indium arsenide (110)/hafnium triselenide (001)
functional: ML-r2SCAN+rVV10 with HSE06 band edges
VBO (InAs relative to HfSe3): 0.48 eV

magnesium hydride (110)/lanthanum niobate (110)
functional: ML-r2SCAN+rVV10 with HSE06 band edges
VBO (MgH2 relative to LaNbO4): 0.50 eV